Note: every value here is a machine-learned estimate of the named method's result; none was calculated or measured. Some random noise has been added.

The ML-r²SCAN+rVV10 data give the work of separation (relaxed, with the impurity staying on whichever surface gives the lower energy) for the Ca(001)-on-Hf-terminated aluminium diboride-structured HfB$_2$(0001) interface carrying 0.50 ML of H (remark: this method has passed no lab check, and failed one on pairs that react) as about 1.62 J/m2.
Applied to Cu(001) bonded to rutile-structured SnO$_2$(110) with F impurities at 5.8e14 cm⁻² in between (remark: this method failed a lab check: a work of adhesion's change between two substrates), ML-r²SCAN+rVV10 gives the separation energy per unit area (after relaxation, impurity kept on the side that minimizes the energy) as 2.0 J/m2.
Question: For Al-terminated 312 MAX-structured Ti$_3$AlC$_2$(0001) coated with Ir(111), with 7.0 atoms/nm² of H at the boundary (remark: not checked against measurements), what is the relaxed separation energy per unit area in ML-r2SCAN? Answer: about 3.26 J/m2.
Note that the ML-r²SCAN+rVV10 film-substrate work of separation (including relaxation, with the impurity remaining on the surface where it is more stable) for the W(110)/orthorhombic perovskite-structured YAlO$_3$(010) interface after the addition of 0.19 ML of N (remark: this method failed a lab check: a work of adhesion's change between two substrates) is about 2.69 J/m2.
Within the ML-r2SCAN approximation, the relaxed interfacial work of separation for a layer of Ag(001) on a substrate of Ta-terminated CuAl2-structured Ta$_2$B(001) with O at a dose of 1.0e15 cm^-2 sandwiched between them (remark: not checked against measurements) takes the value about 0.42 J/m2.
The ML-r²SCAN+rVV10 number for the interfacial work of separation (both surfaces relaxed, impurity retained by the one that binds it more strongly) of Ga(010) on FeSi-structured CoSi(001) with 6.3 atoms/nm² of Cl trapped beneath the film (remark: this method has passed no lab check, and failed one on pairs that react) is 1.01 J/m2.
Note that the ML-r2SCAN relaxed separation work (lower of the values for leaving the impurity on the film or on the substrate) for Au(111) deposited over 12.6 atoms/nm² of H on rhenium trioxide-structured ReO$_3$(110) (remark: not checked against measurements) is 0.20 J/m2.
For reference, the ML-r2SCAN relaxed adhesion energy (work per area to split the interface, minimized over which surface keeps the impurity) for the NiAl(110)-on-C40-structured VSi$_2$(11-21) interface carrying 1/2 ML of Ti (remark: not checked against measurements) is 3.0 J/m2.
